Surrogate-model predictions

According to ML-estimated r²SCAN+rVV10, R-3 BaSnF6(01-12) on I-42d SiO2(100) has a work of separation of 2.16 J/m².
According to ML-estimated r²SCAN+rVV10, P-3m1 Ho<sub>2</sub>O<sub>2</sub>Se(01-11) with a Pnma CaSnO<sub>3</sub>(001) overlayer has a work of separation of 1.13 J/m².
According to ML-estimated r²SCAN+rVV10, P6/mmm YSi<sub>2</sub>(10-10) with a Pm-3m LuPd(110) overlayer has a work of separation of 2.28 J/m².
According to ML-estimated r²SCAN+rVV10, P6/mmm ScB2(10-11) on F-43m GaSb(110) (remark: this method failed a lab check: work of separation) has a work of separation of 1.44 J/m².
At the ML-estimated r²SCAN+rVV10 level, P-3m1 Sm<sub>2</sub>O<sub>2</sub>Se(01-11) with an I4<sub>1</sub>/amd YSi<sub>2</sub>(001) overlayer (remark: this method failed a lab check: work of separation) shows a work of separation of 0.88 J/m².
At the ML-estimated r²SCAN+rVV10 level, R-3m Ge<sub>4</sub>As<sub>2</sub>Te<sub>7</sub>(0001) with a R-3m SmSI(0001) overlayer shows a work of separation of 0.19 J/m².
According to ML-estimated r²SCAN+rVV10, Pnma PtSi(100) with a P-6m2 ZrTe(10-10) overlayer has a work of separation of 0.82 J/m².
At the ML-estimated r²SCAN+rVV10 level, P42/nmc Nb4O5(101) on P4/mmm K2PtCl4(100) (remark: this method failed a lab check: work of separation) shows a work of separation of 1.01 J/m².